Formula  Space group  Functional  High-frequency dielectric constant ε_∞
Mg7Cu2S8  P-3m1  ML-r²SCAN  5.52